formula  space group  system  functional  remark  result
amorphous Sc0.6Y0.4O1.5 on GaN  -  -  ML-r2SCAN with hybrid band edges  a learned potential made the glass; this method failed a lab check  conduction band offset (barrier for electrons) 1.58 eV
CsS₂Y  Pm  Csᵢ  ML-DD-RSH-CAM  further charges may be stable  (+/0) defect level above the top of the valence band 3.78 eV
Cl₂F₅Hg₂K₃  I4/mmm  (001) surface  ML-r²SCAN  -  valence band maximum below the vacuum level 6.70 eV
BaNbO₃  C2/m  (001) surface, from the bulk band edges  ML-HSE06  -  valence band maximum below the vacuum level 2.65 eV
Pb(111)/Ta₃N₅(011) (pseudobrookite structure)  -  -  ML-r2SCAN+rVV10 with HSE06 band edges  -  electron Schottky barrier 0.00 eV
Au-doped Pd at 550 K  -  -  ML-r²SCAN  -  free energy change per solute atom on segregation from the bulk to grain boundaries -0.16 eV
amorphous Co74Nb13Ta9Cu4  -  -  ML-r²SCAN  a learned potential made the glass  density 10.02 g/cm³
BrMoO₄Tm  C2/m  -  ML-r²SCAN  -  m_e* 1.55 m0